A fitted model's guesses for materials that may not exist (not first-principles results).

ML-DFT (r2SCAN) run on Rb2Sr2S3 in C2/m finished: mean lattice thermal conductivity with one isotope of each element at 300 K by the Boltzmann equation in r2SCAN = 1.47 W/(m K)
ML-r2SCAN+rVV10 with HSE06 band edges run on monolayer PtS2 on Cu(110) (remark: this method failed a lab check) finished: electron barrier = 0.99 eV
ML-DFT (r2SCAN) run on Sr3Si2O7 in Ccce, No. 68, (010) face finished: ionization energy = 3.96 eV
ML-hybrid DFT (HSE06) run on Cs2CeZrI4Br4 in C2, No. 5 finished: predicted band gap = 1.28 eV
ML-r2SCAN+rVV10 with HSE06 band edges run on Pnma Ni2Si(100) on Cmc21 Si2N2O(110) (remark: this method failed a lab check) finished: electron barrier = 4.14 eV
ML-DFT (PBEsol) run on LiMgB3C3 in R-3c, No. 167, (10-11) face finished: surface energy = 1.74 J/m²
ML-DFT (r2SCAN) run on a-Ge31Se27Sn14Te28 (remark: a learned potential made the glass) finished: static dielectric constant = 30.4
ML-HSE06+SOC run on In0.3125Al0.3125Ga0.375As0.3125Sb0.6875/InxGa1−xP (x = 0.75) heterostructure on In0.5Al0.5As(001) (remark: this method failed a lab check) finished: electron barrier from the first layer into the second = -0.39 eV
ML-hybrid DFT (HSE06) run on NiS in P63/mmc, No. 194, (10-10) face, from the bulk band edges finished: ionization energy = 6.41 eV
ML-r2SCAN with hybrid band edges run on CZrO4 on top of GaN (remark: a learned potential made the glass; this method failed a lab check) finished: electron barrier = 2.25 eV
ML-r2SCAN+rVV10 run on Ca4BiBr5 in Cmmm, No. 65, (110) face finished: ionization energy = 4.26 eV
ML-r2SCAN+rVV10 run on monolayer ZrSe2 on Ir(111) finished: unrelaxed work of separation = 1.40 J/m²